Crystal	Theory	Remark	Interface separation energy [J m-2]
Pt(111) on NbSi2(0001) (C40 structure)	ML-r2SCAN+rVV10	this method failed a lab check	5.08
ZnTiO₃(101̄4) (ilmenite type)/Pt(111) interface	ML-r2SCAN+rVV10	this method failed a lab check	1.22
La(111) on B-ended NbB2(0001) (aluminium diboride structure)	ML-r2SCAN+rVV10	this method failed a lab check	4.14
MoB(112) (α-MoB type)/Nb(110) interface	ML-r2SCAN+rVV10	this method failed a lab check	4.79
HfSi₂(111) (C49 type)/TiAl(101) interface	ML-r2SCAN+rVV10	this method failed a lab check	3.01
MgWO₄(1̄11) (wolframite type)/La(111) interface	ML-r2SCAN+rVV10	this method failed a lab check	2.16
Re(0001) on ThO2(111) (fluorite structure)	ML-r2SCAN+rVV10	this method failed a lab check	1.34
Ti-ended Ti₃SiC₂(0001) (312 MAX type)/Pt(001) interface	ML-r2SCAN+rVV10	this method failed a lab check	6.36
Ni₂B(101) (CuAl2 type)/Ti(0001) interface	ML-r2SCAN+rVV10	this method failed a lab check	5.36
ZrO₂(101) (tetragonal zirconia structure)/Pt₃Sn(111) interface	ML-r2SCAN+rVV10	this method failed a lab check	0.97
C(0001) (graphite structure)/Sn(100) interface	ML-r2SCAN+rVV10	this method failed a lab check	0.38
CoSi₂(110) (fluorite type)/Fe(110) interface	ML-r2SCAN+rVV10	this method failed a lab check	4.42
Al₂O₃(0001) (corundum structure)/Cu₃Au(111) interface	ML-r2SCAN+rVV10	this method failed a lab check	1.14
MgTiO₃(0001) (ilmenite type)/Hf(0001) interface	ML-r2SCAN+rVV10	this method failed a lab check	2.38
NbSi₂(112̄1) (C40 type)/Ta(110) interface	ML-r2SCAN+rVV10	this method failed a lab check	4.48
TiSi₂(010) (C54 structure)/Pd(111) interface	ML-r2SCAN+rVV10	this method failed a lab check	4.34